Estimates for ideal, clean interfaces

1. Im-3m W(111) on C2/c CaGa4O7(20-1): surrogate r2SCAN+rVV10 (remark: this method failed a lab check: work of separation) work of separation W_sep 2.78 J/m²
2. La(001) on NaTaO3(010) (orthorhombic perovskite structure): surrogate r2SCAN+rVV10 (remark: this method failed a lab check: a work of adhesion's change between two substrates) work of separation W_sep 1.17 J/m²
3. Ba2PbO4(112) with a SnSe(100) (Pnma) overlayer: surrogate r2SCAN+rVV10 work of separation W_sep 0.96 J/m²
4. TlErS2(0001) with a NbAs(001) overlayer: surrogate r2SCAN+rVV10 (remark: this method failed a lab check: work of separation) work of separation W_sep 1.27 J/m²